Neural-network predictions for real and hypothetical materials

We ran ML-HSEsol on SmZn3P3 (space group P63/mmc) (remark: 4f levels left out) and found that its estimated energy band gap is 0.69 eV. We ran ML-HSE06 hybrid DFT on ZnScO2 (space group P4mm) and found that its estimated energy band gap is 0.00 eV. We ran ML-HSE06 hybrid DFT on La16Ga16O47Se (space group Imm2) and found that its estimated energy band gap is 3.97 eV. When La5Mg5Sb4IrRh (space group Pnma) is calculated with ML-HSE06 hybrid DFT, the estimated energy band gap is 0.00 eV. We ran ML-HSE06 hybrid DFT on Bi3RhO6 (space group Cmc21) and found that its estimated energy band gap is 1.94 eV. We ran ML-GW (G0W0@r²SCAN) on LaInO3 (space group Pnma) and found that its estimated energy band gap is 4.75 eV. When C6H6N4O4 (space group P-1) is calculated with ML-HSE06 hybrid DFT, the estimated energy band gap is 3.29 eV. When Cd5(SH)2S3F2 (space group P21/m) is calculated with ML-HSE06+D3, the estimated energy band gap is 2.48 eV. When Ag24AsP7Se32 (space group Cm) is calculated with ML-HSE06 hybrid DFT, the estimated energy band gap is 1.18 eV. We ran ML-HSE06 hybrid DFT on Si9Ge3Sb16O48 (space group C2/c) and found that its estimated energy band gap is 4.35 eV. When MgSr2WN4 (space group P21) is calculated with ML-HSE06 hybrid DFT, the estimated energy band gap is 3.55 eV. When BaInGaF6 (space group P-1) is calculated with ML-HSE06 hybrid DFT, the estimated energy band gap is 4.21 eV. We ran ML-GW (G0W0@r²SCAN) on SiGe7Au8O8 (space group C2) and found that its estimated energy band gap is 0.95 eV. We ran ML-HSE06 hybrid DFT on Zn2TeO5 (space group Cmcm) and found that its estimated energy band gap is 2.99 eV. We ran ML-GW (G0W0@HSE06) on Ca3SnSe (space group Pm-3m) and found that its estimated energy band gap is 0.48 eV. We ran ML-HSE06 hybrid DFT on (NH4)4(HTeOF3)(HTeGeO5F3)(GeO4) (space group P1) and found that its estimated energy band gap is 5.63 eV. When MnScF5 (space group C2/c) is calculated with ML-HSE06 hybrid DFT, the estimated energy band gap is 5.66 eV. When TlIn(SeO4)2 (space group C2/m) is calculated with ML-G0W0 with spin-orbit coupling, the estimated energy band gap is 5.66 eV. When HfSeS (space group F-43m) is calculated with ML-G0W0 with spin-orbit coupling, the estimated energy band gap is 1.53 eV. We ran ML-HSE06 hybrid DFT on AgBa3Te4 (space group P2/c) and found that its estimated energy band gap is 0.00 eV. We ran ML-HSE06 hybrid DFT on Ni5Ir2Cl13F12 (space group P-1) and found that its estimated energy band gap is 0.11 eV. We ran an ML model of an optimally tuned hybrid with spin-orbit coupling on CH5N3 (space group P212121) and found that its estimated energy band gap is 8.24 eV. When Nd2Zr4O11 (space group Cm) is calculated with ML-HSE06 hybrid DFT (remark: 4f levels left out), the estimated energy band gap is 5.53 eV. We ran ML-HSE06 hybrid DFT on NaLiVI6 (space group R-3) and found that its estimated energy band gap is 0.54 eV.